{"formula": "a-Al2O3–crystalline Cd3Au interface", "xc": "ML-DFT (r2SCAN)", "remark": "a learned potential made the glass; this method failed a lab check", "effective workfunction Φ_eff [eV]": 4.25}
{"formula": "MoV2O6", "sg": "No. 2", "xc": "ML-PBEsol+U", "remark": "without LO-TO splitting", "ω_max(Γ) [cm⁻¹]": 802}
{"formula": "PtIrFeTi", "sg": "No. 119", "xc": "ML-DFT (r2SCAN)", "plasma frequency ωp [eV]": 4.94}
{"formula": "Al2Ir6B", "sg": "No. 225", "xc": "ML-DFT (r2SCAN)", "ΔEf [eV atom⁻¹]": -0.49}
{"formula": "cubic ScAs (100) on an anti-Ruddlesden-Popper Ca4P2O (001) substrate", "xc": "ML-r2SCAN+rVV10 with HSE06 band edges", "remark": "this method failed a lab check", "φBn [eV]": 1.09}
{"formula": "Nb2Ca", "sg": "No. 123", "xc": "ML-DFT (PBEsol)", "resistivity ρ at 300 K [μΩ cm]": 39.2}
{"formula": "PdSr4O5", "sg": "No. 87", "case": "Pd–Sr antisite pair, charge: 0", "xc": "ML-DFT (r2SCAN)", "formation energy of a pair of neighbouring anti-site defects [eV]": 3.03}
{"formula": "C2H5Cu2N5O5S", "sg": "No. 14", "case": "(111) facet, from the bulk band edges", "xc": "ML-hybrid DFT (HSE06)", "IP [eV]": 7.30}